These calculated values have been blurred a little, so none is exact

According to approximate HSE06, a boron dopant on a silicon site complexed with a germanium dopant on a silicon site (BSi–GeSi) in β-Si3N4 (No. 176) has a transition level below conduction band (0/-1) of 4.53 eV.
At the approximate HSE06 level, a lanthanum dopant on a calcium site complexed with a lanthanum dopant on a calcium site (LaCa–LaCa) in alpha-CaF2 (remark: the host may rearrange around La_Ca–La_Ca(-1); the host may rearrange around La_Ca–La_Ca(-2)) shows a transition level below conduction band (-1/-2) of 0.11 eV.
At the approximate HSE06 level, a beryllium dopant on an aluminum site (BeAl) in α-Al2O3 shows a transition level below conduction band (0/-1) of 6.76 eV.
At the approximate HSE06 level, a beryllium dopant on a gallium site complexed with gallium on the arsenic site (BeGa–GaAs) in zinc blende GaAs (No. 216) shows a transition level below conduction band (0/-1) of 0.59 eV.
At the approximate HSE06 level, a germanium-site vacancy (VGe) in rutile GeO2 (remark: the host may rearrange around v_Ge(-1); v_Ge can rearrange into a lower defect) shows a transition level below conduction band (-1/-2) of 1.99 eV.
At the approximate HSE06 level, an oxygen divacancy (VO–VO) in InGaZnO4 (No. 10) (alloy in an ordered configuration) shows a transition level below conduction band (+2/0) of -0.24 eV.
According to approximate HSE06, a fluorine dopant on an oxygen site complexed with an yttrium dopant on a hafnium site (FO–YHf) in monoclinic HfO2 has a transition level below conduction band (+1/0) of 5.45 eV.